ML estimates for known or invented materials (not calculations).

Compound	Space group	System	Functional	Defect formation energy E_form of a closely spaced antisite pair [eV]
ScMn6Sn6	P6/mmm	Sc and Sn on each other's sites, charge: 0	ML-r2SCAN	1.2
Sr₂Pd₂Zn	C2/c	paired Zn-on-Pd and Pd-on-Zn antisites, charge: 0	ML-r2SCAN	0.7
F₇Ga	Fm-3m	paired Ga-on-F and F-on-Ga antisites, charge: 0	ML-r2SCAN	3.8
Ti₅AlSn₂	I4/mcm	paired Al-on-Sn and Sn-on-Al antisites, charge: 0	ML-r2SCAN	0.4